Machine-learning estimates, not calculations

* zinc-blende Si₀.₅Ge₀.₅, B_Ge-S_Ge pair, long-range-ordered alloy: ML-estimated hybrid DFT (HSE06) (remark: shallow levels aren't counted) trap level E_t − E_v (+/0) 0.82 eV
* monoclinic HfO2 (space group P21/c), interstitial Cu next to interstitial N: estimated hybrid DFT (HSE06) association energy for neutral defects (positive if bound) 3.28 eV
* germanium (Ge), N_Ge-Beᵢ pair: surrogate hybrid DFT (HSE06) association energy for E_F at midgap (positive if bound) 2.26 eV
* ordered Hf₀.₅Zr₀.₅O₂ (space group Pc), La_Hf-Sc_Hf pair, long-range-ordered alloy: estimated hybrid DFT (HSE06) (remark: shallow levels aren't counted) trap level E_t − E_v (2+/+) 0.44 eV
* monoclinic gallia, Cl_O-Cuᵢ pair: ML-estimated hybrid DFT (HSE06) (remark: shallow levels aren't counted) trap level E_t − E_v (3+/2+) 1.49 eV
* silicon(IV) oxide (SiO₂) (space group P3₂21), Cr interstitial migration, α-quartz, q = +3: surrogate hybrid DFT (HSE06) migration barrier 0.51 eV
* indium gallium zinc oxide (InGaZnO₄) (space group P2/m), La_Zn-Ti_In pair, long-range-ordered alloy: estimated hybrid DFT (HSE06) association energy for La_Zn⁺ + Ti_In⁺ → (La_Zn-Ti_In)²⁺ (positive if bound) -0.09 eV
* magnesium monoxide (MgO), Fe interstitial migration, q = +1: estimated DFT (r2SCAN) migration barrier 0.25 eV
* diamond cubic Si (space group Fd-3m), interstitial Cu next to interstitial Mn: ML-predicted hybrid DFT (HSE06) (remark: shallow levels aren't counted) trap level E_t − E_v (2+/+) 0.52 eV
* zirconium(IV) silicate (ZrSiO₄) (space group I4₁/amd), P_Si-Feᵢ pair: ML-estimated hybrid DFT (HSE06) (remark: shallow levels aren't counted) trap level E_t − E_v (4+/3+) 0.88 eV
* CuAu-I ordered InGaAs2 (space group P-4m2), Sb on Ga's site next to Zr on In's site, an ordered alloy: ML-predicted hybrid DFT (HSE06) association energy for E_F at the VBM (positive if bound) -0.52 eV
* indium monophosphide (InP), Zr interstitial migration, q = +2: ML-estimated DFT (r2SCAN) migration barrier 1.44 eV
* bixbyite indium sesquioxide, Ca_In-Hf_In pair: ML-predicted hybrid DFT (HSE06) association energy for E_F at the CBM (positive if bound) 0.54 eV
* gallium mononitride (GaN), Fe interstitial migration, q = +3: surrogate DFT (r2SCAN) migration barrier 1.55 eV
* C-type scandium(III) oxide, Cd_Sc-Si_Sc pair: ML-predicted hybrid DFT (HSE06) association energy for Cd_Sc⁻ + Si_Sc⁺ → (Cd_Sc-Si_Sc)⁰ (positive if bound) 0.51 eV
* β-trisilicon tetranitride, Si_N-Y_Si pair: estimated hybrid DFT (HSE06) association energy for Si_N²⁺ + Y_Si⁰ → (Si_N-Y_Si)²⁺ (positive if bound) 3.58 eV